Crystal  Symmetry  Case  Theory  Remark  Result
BiIn2Se4  P4/nnc, #126  point defect I_Se  ML-r2SCAN+rVV10 with HSE06 band edges  further charges may be stable  charge-state transition level (0/−1) referenced to the VBM 1.96 eV
LiPSe2  P21  (100) surface  ML-r2SCAN  -  ionization energy 5.55 eV
Li3VS4  I-42m, #121  vanadium vacancy (Vac_V) diffusion, ion charge: 2, path: the easiest  ML-r2SCAN on a learned potential's paths  -  migration energy ΔE_m 1.21 eV
amorphous Sb52Se44S4  -  -  ML-r2SCAN+rVV10  a learned potential made the glass  Young modulus 21.9 GPa